Read every value below as a machine-learned estimate of what the stated method would give, not as a calculation or measurement. Some random noise has been added.

According to ML-r2SCAN, the relaxed interfacial work of separation for the Nb(110)/rock salt-structured TiN(110) junction incorporating Al impurities at 2.3e14 cm⁻² (remark: not checked against measurements) equals 3.5 J/m².
ML-r2SCAN | the Co(0001)/rock salt-structured BaO(001) junction incorporating 3.9 atoms of Zr per square nanometre (remark: not checked against measurements) | film-substrate work of separation (including relaxation, with the impurity remaining on the surface where it is more stable) | 1.4 J/m²
At the ML-r2SCAN level, the relaxed separation work (lower of the values for leaving the impurity on the film or on the substrate) for the Al(001)/B-terminated aluminium diboride-structured AlB2(0001) boundary decorated with F impurities at 5.4e14 cm⁻² (remark: not checked against measurements) is 1.7 J/m².
The ML-r2SCAN value of the film-substrate work of separation (including relaxation, with the impurity remaining on the surface where it is more stable) for ZrO2(110) (polar orthorhombic hafnia type) coated with Ga(010), with 5.4e14 S atoms per square centimetre at the boundary (remark: not checked against measurements) is 0.86 J/m².
Estimated relaxed separation work (lower of the values for leaving the impurity on the film or on the substrate) for Al2O3(100) (β-gallia type) coated with RuAl(110), with 6.1 atoms/nm² of B at the boundary (remark: not checked against measurements) (ML-r2SCAN): about 0.2 J/m².
Next is the Ag(111)/Mo-terminated A15-structured Mo3Si(001) interface after the addition of 2.8e14 atoms/cm² of Zr (remark: this method has passed no lab check, and failed one on pairs that react), where ML-r²SCAN+rVV10 puts the relaxed work of separation (impurity left on the energetically preferred surface) at about 2.51 J/m².
Result for the interface between Pd(111) and tugarinovite-structured MoO2(100) containing 11.0 atoms of Mn per square nanometre (remark: not checked against measurements), ML-r2SCAN level, work of separation (relaxed, with the impurity staying on whichever surface gives the lower energy): 2.1 J/m².
The predicted separation energy per unit area (after relaxation, impurity kept on the side that minimizes the energy) for K(110) on rock salt-structured TiC(110) with 9.3e14 atoms/cm² of O between them (remark: not checked against measurements), using ML-r2SCAN, is 1.76 J/m².
